ordered Ba2.5Sr0.5Sc2 (space group C2/m, monoclinic); ML-DFT-r2SCAN; states at the Fermi level: 0.89 per eV per atom
Ta2Ru3In2 (space group P-3); ML-DFT-r2SCAN; states at the Fermi level: 0.346 per eV per atom
Mg5Al5Te16Pd2 (space group P4/mmm, tetragonal); ML-DFT-r2SCAN; states at the Fermi level: 0.190 per eV per atom
Li3Cu2Sb2 (space group P-4m2); ML-DFT-r2SCAN; states at the Fermi level: 0.238 per eV per atom
Zn3AgTe4 (space group P-43m); ML-r²SCAN+rVV10; states at the Fermi level: 0.479 per eV per atom
NiRh8 (space group I4/mmm, tetragonal); ML-DFT-r2SCAN; states at the Fermi level: 1.34 per eV per atom
Ba2Co5Ag5 (space group Pmmm, orthorhombic); ML-DFT-r2SCAN; states at the Fermi level: 0.431 per eV per atom
Mg5Au2Cu4 (space group Pbam, orthorhombic); ML-DFT-r2SCAN; states at the Fermi level: 0.282 per eV per atom